Machine-learning estimates, not calculations

Calculations on YB2(10-10) (P6/mmm) on BN(110) (F-43m) with ML-r²SCAN+rVV10 (remark: this method failed a lab check: work of separation) yield an ideal work of separation of 2.72 J m-2.
With ML-r²SCAN+rVV10, we obtain for ZrAl3(001) (I4/mmm) on CaGeN2(001) (I-42d) (remark: this method failed a lab check: work of separation) an ideal work of separation of 2.57 J m-2.
Calculations on SiTe2(0001) (P-3m1) on LaB6(111) (Pm-3m) with ML-r²SCAN+rVV10 yield an ideal work of separation of 0.76 J m-2.
With ML-r²SCAN+rVV10, we obtain for P4/mmm PdHg(101) on I-4 Ni3P(101) an ideal work of separation of 2.58 J m-2.
With ML-r²SCAN+rVV10, we obtain for CoGe2(110) (Cmce) on TaNi3(100) (Pmmn) an ideal work of separation of 3.75 J m-2.
Calculations on Fm-3m Pd(110) on Fm-3m Ag(100) with ML-r²SCAN+rVV10 yield an ideal work of separation of 2.7 J m-2.